Machine-learning estimates for possibly hypothetical materials (not first-principles results):

When interstitial H in Ga2O3 in C2/m is calculated with an ML model of the study of a defect (r2SCAN, against HSE06's band edges) (remark: further charges may be stable), the defect formation energy at mid-gap under the most favorable growth conditions is -0.04 eV.